Machine-learning estimates, not calculations

HfO2 in Pca21, W on Hf's site next to a vacancy of Hf by estimated HSE06 hybrid DFT (remark: shallow levels aren't counted) -> transition level above valence band (+2/+1) 0.96 eV